Estimates, from a fitted model

For each compound: ML-estimated average volume per atom [Å³]; ML-estimated enthalpy of formation [eV per atom]
AsKO6U: 16.68, -2.48
NpPd2Si2: 17.16, -0.77
Pu0.98Be0.02Si2Au2: 18.40, -0.51
Ca2Si2Th: 26.2, -0.62
BaGeO6U: 15.99, -2.93
Br6PuRb2: 35.9, -1.92
AgRbS3Th: 27.0, -1.60